Approximate values: calculated results with some random noise added.

Approximate HSE06+SOC predicts the valence band offset E_v(Hg0.25Mg0.75S) − E_v(Hg0.3125Zn0.6875S) for the interface of HgxMg1−xS (x = 0.25) with HgxZn1−xS (x = 0.3125), (001) orientation, at the in-plane lattice constant of GaAs to be about -0.52 eV.
When the tungsten–magnesium complex (W_Hf–Mg_Hf) in HfO4Zr (Pc, an ordered alloy) is treated with approximate DFT-r2SCAN, the pairing energy (positive means attraction) for (Mg_Hf-W_Hf)⁻² formed from Mg_Hf⁻² + W_Hf⁰ is about 0.14 eV.
Approximate DFT-r2SCAN puts the migration energy for two-dimensional diffusion in the (0 0 1) plane for Sb_i diffusion in rhombohedral LiO3Ta (charge state +3) at 4.11 eV.
With the approximate r2SCAN (VASP, relaxed) functional, the dopant segregation energy referenced to the bulk for a substitutional selenium impurity at the Si0.5Ge0.5/amorphous Ti0.50(Si,Ge)0.50 junction (sample 2, atomic plane 1, germanium site 2, adjacent to 3 titanium, 2 germanium and 1 silicon atoms) works out to about -2.47 eV.
For the Dy2O3(110) (Ia-3)/SnSe(010) (Cmcm) heterojunction (remark: 4f levels left out), the valence band offset E_v(Dy2O3) − E_v(SnSe) at the approximate r2SCAN+rVV10 with HSE06 band edges level of theory is about -2.79 eV.
We consider B on Mg's site next to a vacancy of Mg in MgO (Fm-3m) (remark: at or just beyond a band edge in HSE06), for which the approximate DFT-r2SCAN (−1/−3) CTL above the VBM is 6.14 eV.
At the approximate DFT-r2SCAN level, the E_mig for 3D diffusion for vacancy-assisted diffusion of substitutional lanthanum on boron sites in zinc-blende AsB (charge state -3) is 3.34 eV.
The approximate DFT-r2SCAN functional places the migration energy for two-dimensional diffusion in the (1 0 0) plane for Li_i diffusion in monoclinic HfO2 (charge state +1) at 1.09 eV.
Evaluating the unrelaxed work of adhesion for the Cd(10-10)/ML MoS2 contact with approximate r2SCAN+rVV10 gives 0.05 J/m^2.
The value we adopt for the approximate r2SCAN+rVV10 unrelaxed work of adhesion of the Cu3Au(111)/ML ZrSe3 contact (remark: the sheet didn't stay whole) is about 1.05 J/m^2.
